formula	functional	remark	work of separation [J/m²]
HfN(100) [Fm-3m]/CoCr2O4(100) [Fd-3m]	ML-r2SCAN+rVV10	this method failed a lab check	3.23
Y2BiO2(001) [I4/mmm]/MgCu2(111) [Fd-3m]	ML-r2SCAN+rVV10	this method failed a lab check	2.62